Nb (110) contact to PbI2 monolayer
functional: ML-r2SCAN+rVV10 with HSE06 band edges
remark: this method failed a lab check
electron barrier: 1.08 eV

In (101) contact to WS2 monolayer
functional: ML-r2SCAN+rVV10 with HSE06 band edges
remark: this method failed a lab check
electron barrier: 0.35 eV

1T-TaSe2 contact to α-In2Se3 monolayer (tetrahedral In down)
functional: ML-r2SCAN+rVV10 with HSE06 band edges
remark: this method failed a lab check
electron barrier: 0.92 eV

monolayer SnSe2 on Pt(100)
functional: ML-r2SCAN+rVV10 with HSE06 band edges
remark: this method failed a lab check
electron barrier: 0.16 eV